{"compound": "MgZn₃S₄", "space_group": "I4̄2m", "system": "V_{Mg}, in the growth that favours it most", "method": "ML-r2SCAN with HSE06 band edges", "remark": "further charges may be stable", "midgap formation energy [eV]": 1.42}
{"compound": "Ta₂O₅", "space_group": "Cm", "system": "S_{O}, in the growth that favours it most", "method": "ML-r2SCAN with HSE06 band edges", "remark": "further charges may be stable", "midgap formation energy [eV]": 0.95}
{"compound": "MgHgTe2", "space_group": "P-4m2", "system": "interstitial Mg, in the growth that favours it most", "method": "ML-r2SCAN+rVV10 with HSE06 band edges", "remark": "further charges may be stable", "midgap formation energy [eV]": 0.92}
{"compound": "Mg₃SeS₂", "space_group": "Immm", "system": "N_{S}, in the growth that favours it most", "method": "ML-r2SCAN with HSE06 band edges", "remark": "further charges may be stable", "midgap formation energy [eV]": 1.07}
{"compound": "Cu₂HgSiSe₄", "space_group": "Pmn2₁", "system": "O_{Se}, in the growth that favours it most", "method": "ML-r2SCAN with HSE06 band edges", "remark": "further charges may be stable", "midgap formation energy [eV]": 1.58}
{"compound": "Y₂O₃", "space_group": "C2/m", "system": "N_{O}, in the growth that favours it most", "method": "ML-r2SCAN with HSE06 band edges", "remark": "further charges may be stable", "midgap formation energy [eV]": 1.10}
{"compound": "Cu₂CdGeS₄", "space_group": "Pmn2₁", "system": "In_{Cd}, in the growth that favours it most", "method": "ML-r2SCAN with HSE06 band edges", "remark": "further charges may be stable", "midgap formation energy [eV]": 0.44}
{"compound": "Al2O3", "space_group": "C2/m", "system": "Cr on Al's site, in the growth that favours it most", "method": "ML-r2SCAN with HSE06 band edges", "remark": "further charges may be stable", "midgap formation energy [eV]": 0.29}
{"compound": "DyGaO₃", "space_group": "P6₃cm", "system": "Ga_{Dy}, in the growth that favours it most", "method": "ML-r2SCAN with HSE06 band edges", "remark": "further charges may be stable", "midgap formation energy [eV]": 1.40}
{"compound": "MgZnTeSe", "space_group": "R3m", "system": "V_{Mg}, in the growth that favours it most", "method": "ML-r2SCAN+rVV10 with HSE06 band edges", "remark": "further charges may be stable", "midgap formation energy [eV]": 0.83}
{"compound": "InGaSb₂", "space_group": "P4̄m2", "system": "Cd_{Ga}", "method": "an ML model of the study of a defect (r2SCAN+rVV10, against HSE06's band edges)", "remark": "further charges may be stable", "defect formation enthalpy at mid-gap EF under the growth conditions most favourable to the defect [eV]": 0.17}
{"compound": "Ba₂GeSe₄", "space_group": "P2₁/m", "system": "V_{Se}", "method": "an ML model of the study of a defect (r2SCAN, against HSE06's band edges)", "remark": "further charges may be stable", "defect formation enthalpy at mid-gap EF under the growth conditions most favourable to the defect [eV]": 0.91}